About these data: all values are estimated by a machine-learned model of the named method and are neither calculated nor measured. Some random noise has been added.

The estimated DFT-HSE06 prediction for the binding energy of the complex for neutral pair from neutral constituents (isolated defects minus complex) of a Fe(i)-N(O) pair in tetragonal ZrSiO4 (I4_1/amd) is 4.45 eV.
Using estimated DFT-HSE06, we find that the pair binding energy (positive if bound) for neutral pair from neutral constituents for a pair made of Fe on a lattice site and interstitial Nb in carbon (Fd-3m) is 6.32 eV.
Note on a layer of silver(001) on a substrate of fluorite-structured cadmium fluoride (111) with an amount of chlorine equivalent to 3/4 ML sandwiched between them (remark: this method failed a lab check: a work of adhesion's change between two substrates): work of separation after relaxation with estimated r²SCAN+rVV10 is 0.51 J/m^2.
Question: For the Bi–Zr complex (Bi<sub>Ge</sub>–Zr<sub>i</sub>) in zinc-blende SiGe (alloy with ordered site occupancy), what is the binding energy (positive if they attract) (between neutral defects) in estimated DFT-HSE06? Answer: 0.39 eV.
Note that the estimated DFT-r2SCAN segregation energy per dopant atom for vanadium at an interstitial site at the germanium(110) face beneath a layer of nickel monoaluminide (remark: an idealized interface) is -2.98 eV.
Estimated r²SCAN+rVV10 predicts the work of separation (relaxed separated slabs minus the joined interface, per unit area, with the impurity on its preferred side) for cobalt(0001) deposited over fluorine at 3.2 atoms per nm² on silica(0001) (quartz type) (remark: this method failed a lab check: a work of adhesion's change between two substrates) to be 0.4 J/m^2.
The estimated DFT-HSE06 functional places the binding energy (positive if they attract) (between neutral defects) for the complex formed by a missing Ge atom and a Ca-for-Si substitution in zinc-blende Si₀.₅Ge₀.₅ (ordered alloy phase) at about 2.7 eV.
Result for the zirconium interstitial in the interfacial region of silica/germanium(001) (remark: an idealized interface; a learned potential made the glass), estimated DFT-r2SCAN level, bulk-to-interface transfer energy (dopant energy at the best interface site minus that in the semiconductor): about -5.32 eV.
This section concerns the Ag_i defect at the buried interface of erbium-covered silicon(110) (remark: an idealized interface), whose interface segregation energy in estimated DFT-r2SCAN is -3.2 eV.
Applied to a boron substitutional on silicon paired with boron at an interstitial site in ZrSiO4 (zirconium orthosilicate) (I4_1/amd), estimated DFT-HSE06 gives the pair binding energy (neutral pair from neutral constituents, > 0 is attractive) as 6.65 eV.
In estimated DFT-r2SCAN, the relaxed film-substrate work of separation associated with bismuth(0001)/V-terminated 211 MAX-structured vanadium aluminum carbide (0001) with 5.2 atoms/nm² of nitrogen between film and substrate (remark: not checked against measurements) is 0.6 J/m^2.
For an interface between Cr$_3$Ge (A15) and germanium(111) containing the hydrogen interstitial (remark: an idealized interface), estimated DFT-r2SCAN gives the segregation energy per dopant atom as about -2.0 eV.
The estimated DFT-HSE06 binding energy of the complex (> 0 is attractive) for neutral defects for the (Ru_i + B_i) complex in Si-I is 2.0 eV.
